Properties predicted by machine learning for known or invented materials (not calculations)

[ML-r2SCAN + spin-orbit coupling] FrRbSbF7 [#2]: α (VB spin splitting) = 0.0000 eV Å
[ML-r2SCAN+rVV10] cubic C (111)/tetragonal Tb2O2Te (101) interface: d_min (film–substrate) = 1.87 Å
[ML-r2SCAN] Si2NbW [#74]: E_coh (SOC) = 6.18 eV per atom
[ML-r2SCAN] Y6Pt5Co [#71]: optical reflectivity R at 633 nm = 53.7 %
[ML-DD-r2SCANH with spin-orbit coupling] BaC2O4 [#5]: DD-r2SCANH minimum direct gap minus fundamental gap = 0.071 eV
[ML-r2SCAN] Ti3Ga5 [#47]: bare intraband plasma frequency ħω_p = 3.65 eV
[ML-r2SCAN+rVV10] tetragonal CrO2 (110)/cubic YNiSb (110) interface: d_min (film–substrate) = 1.94 Å
[ML-r2SCAN] CaSeO4 [#31]: ε_ionic = 4.7
[ML-r2SCAN+rVV10] SrIn4Cu4S2 [#123] (remark: probably metallic, and in good metals electrons carry most of the heat): minimum phonon thermal conductivity = 0.634 W m⁻¹ K⁻¹
[ML-r2SCAN+rVV10] Y3ZrBi5 [#193]: mean ε2 over 800–2500 nm (interband only, no Drude term) = 27.1
[ML-r2SCAN] Au8PtIn2 [#139]: imaginary part of the interband dielectric function at 1.25 eV = 17.7
[ML-r2SCAN] Ca2Ti3 [#139]: second-order elastic constant C66 = 21.2 GPa